Approximate values from a learned model for possibly hypothetical materials (not simulated directly)

At the ML-r2SCAN level, a Va_H⁰ center in C₅H₈IN₃ (space group P2₁/c) (H-rich) shows a defect formation enthalpy ΔH_f of 1.8 eV.
At the ML-HSE06 level, PdPt₂S₃ (space group Pmmm) shows an estimated bandgap of 1.2 eV.